Machine-learned estimates follow: all values approximate what the named method would give, and none is a calculation or measurement. Some random noise has been added.

Question: For a Cu interstitial defect paired with a C interstitial defect in rutile TiO$_2$, what is the pair binding energy for neutral pair from neutral constituents (> 0 is attractive) in ML-predicted HSE06? Answer: 0.4 eV.
With ML-predicted HSE06, the defect binding energy (pair and separate parts all uncharged, positive means bound) for bismuth substituting for Se and a single Mo vacancy in adjacent positions in the 1L-MoSe2 lattice is 1.93 eV.
With exchange and correlation described by ML-predicted HSE06, the binding energy (positive if they attract) (between neutral defects) for a Se–Mo defect pair (Se_C–Moᵢ) in 4H-silicon carbide is about 0.8 eV.
ML-predicted HSE06 | a complex of a beryllium-on-aluminum substitution and an interstitial lithium atom in rhombohedral LaAlO₃ (R3̄c, rhombohedral) | pair binding energy for neutral defects (positive = bound) | 5.23 eV
The ML-predicted HSE06 data give the binding energy of the complex (energy cost of separating the pair) for neutral pair from neutral constituents for a vacancy of O next to interstitial Cr in monoclinic HfO2 (P21/c) as 1.63 eV.
For Alᵢ–P_C in cubic diamond (carbon), the pairing energy (positive if bound) for neutral pair from neutral constituents expected from ML-predicted HSE06 is 1.6 eV.
Note on the C<sub>S</sub>–Ru<sub>i</sub> center in tungstenite (tungsten disulfide) (P6<sub>3</sub>/mmc): complex binding energy (positive = bound) for neutral defects with ML-predicted HSE06 is about 2.7 eV.
In ML-predicted HSE06, the pair binding energy (positive if bound) for neutral pair from neutral constituents associated with the Se$_\text{O}$-N$_\text{O}$ complex in anatase titanium dioxide is about -0.3 eV.
What does ML-predicted HSE06 give for the binding energy (positive if they attract) (between neutral defects) of the cobalt interstitial paired with the nitrogen interstitial in beta-Ga2O3? 4.37 eV.
The ML-predicted HSE06 result for the binding energy (cost of moving the two defects far apart, all species neutral) of 1L-MoSe2 with a single nickel adatom sitting right next to oxygen at a site normally held by Se is 0.4 eV.
Q: What is the ML-predicted HSE06 binding energy (positive if they attract) (between neutral defects) for a vacant tellurium site neighboring a germanium substitutional on zinc in ZnTe? A: 1.4 eV.
Applied to a selenium dopant on an oxygen site next to the palladium interstitial in orthorhombic hafnia (HfO2) (Pca21, orthorhombic), ML-predicted HSE06 gives the E_bind (energy cost of separating the pair) for neutral pair from neutral constituents as 0.4 eV.
